Estimated by a model fitted to DFT

At the estimated HSE06 level, a complex of Be incorporated on the Ga sublattice and Cu incorporated on the Ga sublattice in beta-gallia [C2/m] shows a binding energy of the complex (positive means attraction) for neutral defects of 0.55 eV.
According to ML-predicted HSE06, a complex of S incorporated on the N sublattice and Sb incorporated on the B sublattice in zincblende boron nitride has a binding energy of the complex (positive means attraction) for (S_N-Sb_B)^{-} from S_N^{+} + Sb_B^{2-} of 2.52 eV.
According to ML-predicted HSE06, a complex of Sc incorporated on the Si sublattice and interstitial Na in zircon-type hafnium orthosilicate (remark: shallow levels aren't counted) has an ε(0/2-) − Ev of 6.56 eV.
According to surrogate HSE06, Na on Ga's site next to Na on Ga's site in zinc-blende GaAs [F-43m] has a binding energy of the complex (positive means attraction) for (Na_Ga-Na_Ga)^{3-} from Na_Ga^{2-} + Na_Ga^{-} of -0.22 eV.
According to surrogate HSE06, Al on Si's site next to Ge on Si's site in ZrSiO4 [I41/amd] has a binding energy of the complex (positive means attraction) for (Al_Si-Ge_Si)^{+} from Al_Si^{+} + Ge_Si^{0} of 0.2 eV.
According to ML-predicted HSE06, a complex of La incorporated on the Ca sublattice and interstitial N in fluorite calcium fluoride has a binding energy of the complex (positive means attraction) for neutral defects of 5.39 eV.
According to ML-HSE06, a complex of Fe incorporated on the Si sublattice and Sn incorporated on the Si sublattice in β-silicon nitride [P63/m] has a binding energy of the complex (positive means attraction) for (Fe_Si-Sn_Si)^{-} from Fe_Si^{-} + Sn_Si^{0} of 0.02 eV.
At the surrogate r²SCAN level, C-vacancy-assisted migration of C-site Cr in SiC (silicon carbide) [P63mc] (4H, 1+ charge state) shows a migration barrier of 5.39 eV.
At the ML-r²SCAN level, diffusion of interstitial Mn in ZrO2 (zirconium oxide) [P21/c] (monoclinic, neutral charge state) shows a migration barrier of 2.35 eV.
At the surrogate HSE06 level, Mg on La's site next to P on La's site in rhombohedral LaAlO3 [R-3c] shows a binding energy of the complex (positive means attraction) for (Mg_La-P_La)^{2+} from Mg_La^{0} + P_La^{2+} of 0.64 eV.
At the ML-HSE06 level, a complex of W incorporated on the Al sublattice and interstitial Ni in theta-aluminium oxide shows a binding energy of the complex (positive means attraction) for neutral defects of 0.86 eV.
According to ML-r²SCAN, Au-vacancy-assisted migration of Au-site Br in Au (gold) [Fm-3m] (fcc) has a migration barrier of 0.47 eV.
According to surrogate HSE06, a complex of In incorporated on the Mg sublattice and a vacant O site in MgO (magnesia) [Fm-3m] (remark: shallow levels aren't counted) has an ε(+/0) − Ev of 5.75 eV.
At the ML-HSE06 level, a complex of F incorporated on the O sublattice and Na incorporated on the Hf sublattice in m-hafnium dioxide (remark: shallow levels aren't counted) shows an ε(+/0) − Ev of 0.61 eV.
According to ML-r²SCAN, diffusion of interstitial Zr in ZnS (zinc(II) sulfide) [F-43m] (zinc-blende, 2+ charge state) has a migration barrier of 1.28 eV.
According to estimated HSE06, a complex of Mo incorporated on the Be sublattice and interstitial N in wurtzite beryllia [P63mc] has a binding energy of the complex (positive means attraction) for (Mo_Be-N_i)^{0} from Mo_Be^{+} + N_i^{-} of 2.21 eV.
According to estimated HSE06, Fe on Al's site next to Se on N's site in wurtzite AlN [P63mc] (remark: shallow levels aren't counted) has an ε(4+/2+) − Ev of 0.03 eV.
At the surrogate HSE06 level, a complex of interstitial Li and interstitial Na in diamond-cubic germanium (remark: shallow levels aren't counted) shows an ε(2+/0) − Ev of 0.62 eV.
At the ML-predicted HSE06 level, Se-vacancy-assisted migration of Se-site S in ZnSe (zinc(II) selenide) [F-43m] (zinc-blende, neutral charge state) shows a migration barrier of 2.28 eV.
According to estimated HSE06, a complex of In incorporated on the Zn sublattice and interstitial Co in wurtzite zinc(II) oxide [P63mc] has a binding energy of the complex (positive means attraction) for neutral defects of -0.61 eV.
According to estimated HSE06, Ca on Zr's site next to Lu on Hf's site in HfZrO4 [Pc] (an ordered alloy) has a binding energy of the complex (positive means attraction) for (Ca_Zr-Lu_Hf)^{3-} from Ca_Zr^{2-} + Lu_Hf^{-} of -0.28 eV.
According to ML-estimated HSE06, diffusion of interstitial Nb in YOF (yttrium oxyfluoride) [R-3m] (rhombohedral, 5+ charge state) has a migration barrier of 2.46 eV.
According to estimated HSE06, a complex of As incorporated on the Te sublattice and Sn incorporated on the Cd sublattice in zincblende cadmium telluride [F-43m] (remark: shallow levels aren't counted) has an ε(+/-) − Ev of 1.23 eV.
At the surrogate HSE06 level, a complex of interstitial K and an O interstitial in α-quartz silicon dioxide shows a binding energy of the complex (positive means attraction) for Fermi level at the valence band maximum of -0.76 eV.